# Machine-learning estimates for real and hypothetical materials (not first-principles results)

SrGeN2 in Pna2_1, no. 33 by ML-HSE → optical dielectric constant 4.79
amorphous La52Si48 oxide by ML-r2SCAN+rVV10 (remark: a learned potential made the glass) → ΔE_f -3.46 eV atom⁻¹